Source of all values: a machine-learned model estimating the named method's output, not calculations or measurements. Some random noise has been added.

The table lists the ML-estimated DFT-HSE06 binding energy Eb for neutral pair from neutral constituents (energy cost of separating the pair) for Ba on Si's site next to interstitial N in diamond cubic Si (Fd-3m) as about 2.7 eV.
Note on Mg on Ge's site next to interstitial Na in zinc-blende SiGe (F-43m, an ordered alloy): association energy (neutral pair from neutral constituents, isolated defects minus complex) with ML-estimated DFT-HSE06 is 1.7 eV.
For a system consisting of the complex formed by Cu at a substitutional site and In at a substitutional site (Cu(Ge)–In(Ge)) in diamond-cubic germanium, the ML-estimated DFT-HSE06 complex binding energy for neutral pair from neutral constituents (energy cost of separating the pair) is 0.63 eV.
Note on Sc on Si's site next to interstitial Ru in zinc-blende SiGe (F-43m, an ordered alloy): binding energy (positive if they attract) (between neutral defects) with ML-estimated DFT-HSE06 is 1.7 eV.
In the ML-estimated DFT-HSE06 description of a complex of substitutional cobalt and vanadium at an interstitial site in germanium (Ge), the pairing energy (positive means attraction) for neutral pair from neutral constituents is 2.13 eV.
As for Hf replacing Ge complexed with Y replacing Ge in zinc-blende SiGe (No. 216, alloy in an ordered configuration), the binding energy of the complex (positive if bound) for neutral defects with ML-estimated DFT-HSE06 comes out at 1.81 eV.
